Estimates for ideal, clean interfaces

Task: estimate the estimated r²SCAN+rVV10 result for Ta3B2 (100) deposited on Rh2S3 (001) (remark: this method failed a lab check: work of separation).
Answer: work of separation 3.7 J/m²

Task: estimate the estimated r²SCAN+rVV10 result for P4/nmm ZrSiS(001) on Fm-3m ErSb(100).
Answer: work of separation 0.6 J/m²

Task: estimate the estimated r²SCAN+rVV10 result for LaCuO3 (10-14) deposited on KMgH3 (110) (remark: this method failed a lab check: work of separation).
Answer: work of separation 2.8 J/m²

Q: What does estimated r²SCAN+rVV10 give for PbF2 (110) deposited on Ge3N4 (10-10)?
A: The work of separation is 1.3 J/m².

Q: What does estimated r²SCAN+rVV10 give for Sr3As4 (010) deposited on Cu2MgSiS4 (010)?
A: The work of separation is 0.6 J/m².

Q: What does estimated r²SCAN+rVV10 give for P-3m1 Ni2In3(0001) on R3m MoS2(0001) (remark: this method failed a lab check: work of separation)?
A: The work of separation is 0.5 J/m².

Q: What does estimated r²SCAN+rVV10 give for Na (110)/IrO2 (100) (remark: this method has passed no lab check, and failed one on pairs that react)?
A: The work of separation is 2.3 J/m².

Q: What does estimated r²SCAN+rVV10 give for ScSi (010) deposited on ZrGe2 (021)?
A: The work of separation is 2 J/m².

Task: estimate the estimated r²SCAN+rVV10 result for P21/m HfTe3(001) on Pm-3m BaMoO3(110).
Answer: work of separation 0.7 J/m²

Q: What does estimated r²SCAN+rVV10 give for Ca3BiN (100) deposited on ScAlN2 (010) [wurtzite (10-10)]?
A: The work of separation is 1.8 J/m².

Task: estimate the estimated r²SCAN+rVV10 result for Pmmn CuTe(001) on I4/mmm Gd2BiO2(001).
Answer: work of separation 2 J/m²

Task: estimate the estimated r²SCAN+rVV10 result for FePt (100) deposited on LuPd (100).
Answer: work of separation 4.2 J/m²

Task: estimate the estimated r²SCAN+rVV10 result for Nb (110)/BeO (11−20) (remark: this method failed a lab check: a work of adhesion's change between two substrates).
Answer: work of separation 1.3 J/m²

Q: What does estimated r²SCAN+rVV10 give for P2/c MgWO4(110) on I-42m Cu2ZnGeS4(103)?
A: The work of separation is 0.5 J/m².

Task: estimate the estimated r²SCAN+rVV10 result for MnPt (001) deposited on CoB (210).
Answer: work of separation 4.1 J/m²

Q: What does estimated r²SCAN+rVV10 give for P63/mmc TaS2(0001) on Imma NiFe2O4(100) [spinel (110)] (remark: this method failed a lab check: work of separation)?
A: The work of separation is 0.4 J/m².